# Properties predicted by machine learning for known or invented materials (not first-principles results)

At the ML-r²SCAN level, non-crystalline Ni–Si (44 at.% Ni and 56 at.% Si) (remark: a learned potential made the glass) shows a formation energy of -0.24 eV/atom. According to ML-r²SCAN, amorphous Co74Hf14La12 (remark: a learned potential made the glass) has a formation energy of 0.01 eV/atom. According to ML-r²SCAN+rVV10, non-crystalline magnesium aluminum boron oxide (Al/(Mg+Al+B) = 0.24, B/(Mg+Al+B) = 0.2) (remark: a learned potential made the glass) has a formation energy of -2.94 eV/atom. According to ML-r²SCAN+rVV10, amorphous Al48Si22Zr18Hf12 oxide (remark: a learned potential made the glass) has a formation energy of -3.29 eV/atom. At the ML-r²SCAN+rVV10 level, amorphous Si0.32C0.12N0.33H0.23 (mass density 2.526 g cm⁻³) (remark: a learned potential made the glass) shows a formation energy of -0.59 eV/atom. According to ML-r²SCAN+rVV10, non-crystalline tungsten germanium scandium oxide (Ge/(W+Ge+Sc) = 0.22, Sc/(W+Ge+Sc) = 0.19) (remark: a learned potential made the glass) has a formation energy of -2.37 eV/atom. At the ML-r²SCAN+rVV10 level, non-crystalline Ge–As–Se (22 at.% Ge, 15 at.% As and 63 at.% Se) (remark: a learned potential made the glass) shows a formation energy of -0.14 eV/atom. According to ML-r²SCAN+rVV10, amorphous Zn79Ge13In8 oxide (remark: a learned potential made the glass) has a formation energy of -1.61 eV/atom.